Estimates, from a fitted model

Table. ML-estimated elastic constant C44 [GPa].
Cr₄C | 140
AlCo₃ | 102
PdCl | 12.7
PrNi₂Br₂C (#139) | 14.8
SmCoPt | 52
Y3Mg2V3O14 | 53